Machine-learning estimates (not calculations)

With ML-r2SCAN meta-GGA, we obtain for Hg in Co at 550 K a grain-boundary segregation free energy ΔG_seg of -0.72 eV. With ML-r2SCAN meta-GGA, we obtain for La in Mo at 500 K a grain-boundary segregation free energy ΔG_seg of -2.16 eV. Calculations on Al alloyed with Zn (T = 400 K) with ML-r2SCAN meta-GGA yield a grain-boundary segregation free energy ΔG_seg of -0.16 eV. With ML-r2SCAN meta-GGA, we obtain for Ag alloyed with Tc (T = 700 K) a grain-boundary segregation free energy ΔG_seg of -0.03 eV. With ML-r2SCAN meta-GGA, we obtain for Au alloyed with K (T = 900 K) a grain-boundary segregation free energy ΔG_seg of -0.90 eV. With ML-r2SCAN meta-GGA, we obtain for Pd alloyed with V (T = 400 K) a grain-boundary segregation free energy ΔG_seg of -0.11 eV. With ML-r2SCAN meta-GGA, we obtain for Co alloyed with Br (T = 450 K) a grain-boundary segregation free energy ΔG_seg of -1.25 eV. Calculations on Ti alloyed with Nb (T = 550 K) with ML-r2SCAN meta-GGA yield a grain-boundary segregation free energy ΔG_seg of -0.26 eV.